Properties predicted by machine learning for possibly hypothetical materials.

Crystal; Space group; System; Method; E_vac − EF [eV]
Pt5Al6; P-3m1; (01-13) surface; ML-r²SCAN; 4.66